Surrogate-model predictions

Q: What does estimated HSE06 give for Zr at a site normally held by Al directly beside S occupying one O site in α-Al2O3?
A: The equilibrium binding energy at the conduction band's bottom is 0.72 eV.

Q: What does ML-predicted HSE06 give for a Sn atom occupying a Ga site paired with a K atom at an interstitial site in wurtzite GaN (P63mc)?
A: The binding energy associated with Sn_Ga(+1) + K_i(+1) + 2 e⁻ → Sn_Ga–K_i(0) is -0.23 eV.

Q: What does ML-HSE06 give for the C_i-H_i complex in monoclinic HfO2?
A: The pair binding energy (C_i(+4) + H_i(+1) → C_i–H_i(+5)) is -0.8 eV.

Task: estimate the ML-predicted HSE06 result for the Se_Si substitutional defect next to the Mn interstitial in diamond cubic Si.
Answer: stabilization energy of the pair in Se_Si(0) + Mn_i(+1) → Se_Si–Mn_i(+1) 1.14 eV

Task: estimate the estimated HSE06 result for the Mg_Si-N_Si complex in 4H-SiC.
Answer: association energy for Mg_Si(-2) + N_Si(0) → Mg_Si–N_Si(-2) 0.66 eV

Task: estimate the estimated HSE06 result for Ti substituting for Ga next to a H atom at an interstitial site in β-Ga2O3 (C2/m).
Answer: equilibrium binding energy at the conduction band's bottom 0.02 eV

Q: What does ML-predicted HSE06 give for an As atom occupying an O site next to a Na_i interstitial in Hf0.5Zr0.5O2 in hafnia's polar orthorhombic form, with Hf and Zr in alternate (001) planes?
A: The energy released by the reaction As_O(-1) + Na_i(+1) → As_O–Na_i(0) is 0.42 eV.

Q: What does ML-predicted HSE06 give for the nearest-neighbour configuration of substitutional P on the O site and a single C atom replacing O in α-quartz SiO2?
A: The binding energy (positive if they attract) (between neutral defects) is 3.02 eV.